Machine-learning estimates, not calculations

With surrogate r²SCAN, we obtain for migration of the silver interstitial in zinc oxide (ZnO) [P6$_{3}$mc] (wurtzite, 2+ charge state) a migration barrier of 0.53 eV.
With ML-predicted HSE06, we obtain for C on Hf's site next to Ti on Hf's site in HfZrO4 [Pc] (an ordered alloy) a complex binding energy for (C$_\text{Hf}$–Ti$_\text{Hf}$)$^{+4}$ from C$_\text{Hf}^{+3}$ + Ti$_\text{Hf}^{+1}$ (energy released on pairing) of 0.4 eV.
With ML-predicted r²SCAN, we obtain for Ta migration by the vacancy mechanism in BeO [P63mc] (wurtzite, on Be's site, paired with a vacancy of Be, charge -2) a migration barrier of 2.49 eV.
With ML-estimated HSE06, we obtain for P on Si's site next to Pd on Si's site in diamond cubic Si [Fd-3m] a complex binding energy for Fermi energy at the conduction band edge (energy released on pairing) of 0.98 eV.
With surrogate HSE06, we obtain for C on O's site next to N on O's site in Cu2O [Pn-3m] a complex binding energy for (C$_\text{O}$–N$_\text{O}$)$^{-2}$ from C$_\text{O}^{-1}$ + N$_\text{O}^{-1}$ (energy released on pairing) of -0.23 eV.
With ML-estimated HSE06, we obtain for arsenic substituting for zirconium neighboring interstitial chlorine in monoclinic zirconia (remark: shallow levels aren't counted) a trap level E$_{t}$ − E$_{v}$ (-4/-2) of 4.79 eV.
With ML-predicted HSE06, we obtain for C on Si's site next to P on O's site in alpha-quartz SiO2 [P3221] (remark: shallow levels aren't counted) an acceptor ionization energy (-1/0) of 4.75 eV.
With ML-estimated HSE06, we obtain for arsenic substituting for nitrogen neighboring scandium substituting for aluminum in wurtzite aluminum nitride a complex binding energy for neutral defects (energy released on pairing) of -0.05 eV.
Calculations on calcium substituting for indium neighboring germanium substituting for indium in bixbyite indium oxide with ML-predicted HSE06 yield a complex binding energy for Fermi energy at the conduction band edge (energy released on pairing) of 0.55 eV.
Calculations on silver substituting for gallium neighboring manganese substituting for gallium in hexagonal gallium nitride with estimated HSE06 yield a complex binding energy for (Ag$_\text{Ga}$–Mn$_\text{Ga}$)$^{+2}$ from Ag$_\text{Ga}^{0}$ + Mn$_\text{Ga}^{+2}$ (energy released on pairing) of 0.51 eV.
Calculations on interstitial Cr next to interstitial Li in β-Ga2O3 [C2/m] with surrogate HSE06 yield a complex binding energy for (Cr$_\text{i}$–Li$_\text{i}$)$^{+4}$ from Cr$_\text{i}^{+3}$ + Li$_\text{i}^{+1}$ (energy released on pairing) of -0.89 eV.
Calculations on boron substituting for carbon neighboring interstitial beryllium in 4H-silicon carbide [P6$_{3}$mc] with ML-predicted HSE06 (remark: shallow levels aren't counted) yield a trap level E$_{t}$ − E$_{v}$ (-1/+1) of 2.81 eV.
With ML-estimated HSE06, we obtain for nitrogen substituting for oxygen neighboring a hafnium-site vacancy in monoclinic hafnium oxide [P2$_{1}$/c] (remark: shallow levels aren't counted) a trap level E$_{t}$ − E$_{v}$ (-2/+1) of 2.68 eV.
With surrogate HSE06, we obtain for Al on Si's site next to C on Zr's site in ZrSiO4 [I41/amd] (remark: shallow levels aren't counted) an acceptor ionization energy (-1/0) of 1.21 eV.
With ML-predicted HSE06, we obtain for antimony substituting for aluminum neighboring selenium substituting for oxygen in alpha-alumina (remark: shallow levels aren't counted) a trap level E$_{t}$ − E$_{v}$ (+2/+3) of 0.71 eV.
Calculations on migration of the tin interstitial in magnesium oxide (MgO) [Fm$\bar{3}$m] (rock-salt, neutral charge state) with estimated r²SCAN yield a migration barrier of 0.63 eV.
Calculations on beryllium substituting for scandium neighboring hafnium substituting for scandium in cubic scandium oxide [Ia$\bar{3}$] with ML-predicted HSE06 (remark: shallow levels aren't counted) yield a donor ionization energy (0/+1) of 4.87 eV.
Calculations on carbon substituting for boron neighboring iron substituting for boron in hexagonal boron nitride with surrogate HSE06 (remark: shallow levels aren't counted) yield a trap level E$_{t}$ − E$_{v}$ (-2/-1) of 5.38 eV.
Calculations on niobium substituting for lanthanum neighboring strontium substituting for lanthanum in hexagonal lanthanum oxide [P$\bar{3}$m1] with surrogate HSE06 (remark: shallow levels aren't counted) yield a trap level E$_{t}$ − E$_{v}$ (-3/-2) of 5.17 eV.
With ML-predicted HSE06, we obtain for gallium substituting for sulfur neighboring interstitial manganese in cubic zinc sulfide a complex binding energy for (Ga$_\text{S}$–Mn$_\text{i}$)$^{+2}$ from Ga$_\text{S}^{0}$ + Mn$_\text{i}^{+2}$ (energy released on pairing) of 1.42 eV.
With ML-HSE06, we obtain for S on N's site next to Sn on Si's site in β-Si3N4 [P63/m] a complex binding energy for (S$_\text{N}$–Sn$_\text{Si}$)$^{-3}$ from S$_\text{N}^{-1}$ + Sn$_\text{Si}^{-2}$ (energy released on pairing) of 0.37 eV.
Calculations on Al on Ga's site next to a vacancy of Sb in zinc-blende GaSb [F-43m] with surrogate HSE06 yield a complex binding energy for (Al$_\text{Ga}$–V$_\text{Sb}$)$^{-1}$ from Al$_\text{Ga}^{0}$ + V$_\text{Sb}^{-1}$ (energy released on pairing) of 0.27 eV.
Calculations on beryllium substituting for molybdenum neighboring zirconium substituting for molybdenum in 2H-molybdenum disulfide [P6$_{3}$/mmc] with ML-HSE06 yield a complex binding energy for Fermi energy at mid-gap (energy released on pairing) of 0.06 eV.
With ML-estimated HSE06, we obtain for silver substituting for indium neighboring niobium substituting for indium in zinc-blende indium phosphide (remark: shallow levels aren't counted) a trap level E$_{t}$ − E$_{v}$ (0/+1) of 0.08 eV.